# Output of a DFT surrogate for real and hypothetical materials (not calculations)

When ZrTiTeN2 [No. 215] is calculated with ML-r2SCAN+rVV10, the density is 5.97 g/cm³. When Y2CrN4 [No. 11] is calculated with ML-r2SCAN + SOC, the conduction spin splitting coefficient α is 0.0000 eV Å. We ran ML-r²SCAN on CaPtGaSb [No. 12] and found that its reflectance (650 nm) is 49.8 %. When Ni10Mo4Ir6O35 [No. 107] is calculated with ML-r2SCAN+U, the permittivity at 633 nm (ε2) is 4.6. We ran ML-r2SCAN+U+rVV10 and HSE06 on Mn3GeCl8 [No. 166] and found that its refractive index is 1.86. When Co2(PO4)Br [No. 11] is calculated with ML-r2SCAN+U, the log moment slope with log volume is 0.05. When CaCu2O4 [P1] is calculated with ML-r2SCAN+rVV10 and r2SCAN, the strongest infrared line is 632 cm-1. When Ca4Cd4AsP3Cl4 [P-1] is calculated with ML-r2SCAN+rVV10, the hole mass (along c) is 2.75 m_e.